a (112̄0)-oriented Tl₄Ge₈S₃ surface (space group P3̄m1, no. 164) was studied in ML-r2SCAN, where its ionization potential equals 4.46 eV.
Within ML-HSE06, SrZrCl₆ (space group Immm, no. 71) is found to have a predicted energy gap of 4.48 eV.
Fd-3m LaPt2(100) on Fd-3m Ge(111) was studied in ML-r2SCAN+rVV10 (remark: this method failed a lab check), where its work of separation W_sep equals 2.54 J/m^2.
Within ML-r2SCAN, SrTi₃Sn₈O₂₂ (space group I222, no. 23) is found to have an ε∞ of 4.56.
Within ML-r2SCAN, Li₃SrCuN₂ (space group Imma, no. 74) is found to have a valence-band hole effective mass of 1.20 m0.
the Hf₃Si₂/AlGaN₂(101̄0) interface was studied in ML-r2SCAN with HSE06 band edges (remark: this method failed a lab check), where its ΦBn equals 1.40 eV.
Y₁₀As₂P₃F₁₅ (space group P4̄m2, no. 115) was studied in ML-r2SCAN, where its ion-clamped dielectric constant (r²SCAN) equals 5.78.
Ag₂Sn₈Al (space group C2/m, no. 12) was studied in ML-r2SCAN, where its formation energy per atom equals 0.14 eV/atom.
Within ML-r2SCAN+rVV10 with HSE06 band edges, the BeO(101̄0)–Pt(111) interface is found to have a ΦBn of 6.16 eV.
Within ML-DD-RSH-CAM, O vacancy in TiO2 (space group P21/c) (remark: further charges may be stable) is found to have an E(+/0) - E_VBM of 3.94 eV.
cubic YMg(111) on hexagonal Al₅C₃N(0001) was studied in ML-r2SCAN+rVV10 with HSE06 band edges (remark: this method failed a lab check), where its ΦBn equals 0.31 eV.
Within ML-r2SCAN+rVV10, amorphous Al₂O₃–TiO₂–ZrO₂ (51.5 mol% Al₂O₃, 25.8 mol% TiO₂, 22.7 mol% ZrO₂) (remark: a learned potential made the glass) is found to have a ρ of 3.75 g/cm^3.